Estimated by a model fitted to DFT

Formula, Method, Remark, Result
P6_3/mmc Ta3AlC2(0001)/F-43m ZnSe(111)A junction, estimated r2SCAN+rVV10, this method failed a lab check: work of separation, ideal work of separation (W_sep) 2 J/m^2
RuAl(110)/SrMoO4(112), estimated r2SCAN+rVV10, this method failed a lab check: a work of adhesion's change between two substrates, separation work 0.82 J/m^2
Cmcm ScGe(001) on P63/mmc Ti2AlC(0001), estimated r2SCAN+rVV10, -, ideal work of separation (W_sep) 3.18 J/m^2
Im-3m Ra(110) on Pmc21 AlGaN2(010) [wurtzite (10-10)], estimated r2SCAN+rVV10, this method failed a lab check: work of separation, ideal work of separation (W_sep) 1.42 J/m^2
P-6m2 MoP(0001)/C2/m BaBiO3(111) junction, estimated r2SCAN+rVV10, this method failed a lab check: work of separation, ideal work of separation (W_sep) 3.61 J/m^2
R-3m Al4C3(0001)/Pnma LaFeO3(110) junction, estimated r2SCAN+rVV10, -, ideal work of separation (W_sep) 1.39 J/m^2
I-42m V3S(100)/P4/nmm SrHCl(001) junction, estimated r2SCAN+rVV10, this method failed a lab check: work of separation, ideal work of separation (W_sep) 0.77 J/m^2
I4/mmm ZrAl3(101)/R-3m KErS2(10-14) junction, estimated r2SCAN+rVV10, this method failed a lab check: work of separation, ideal work of separation (W_sep) 1.02 J/m^2
P4/nmm CuMnAs(100)/Fm-3m Ca(100) junction, estimated r2SCAN+rVV10, -, ideal work of separation (W_sep) 1.84 J/m^2
P-3m1 PtTe2(0001)/Fd-3m NdMg2(111) junction, estimated r2SCAN+rVV10, -, ideal work of separation (W_sep) 1.85 J/m^2
I4/mcm Cr5B3(112)/Pmn2_1 Cu2HgSiS4(010) junction, estimated r2SCAN+rVV10, this method failed a lab check: work of separation, ideal work of separation (W_sep) 2.38 J/m^2
I4/m Ta4N5(100)/F-43m ScAuSn(110) junction, estimated r2SCAN+rVV10, this method failed a lab check: work of separation, ideal work of separation (W_sep) 2.16 J/m^2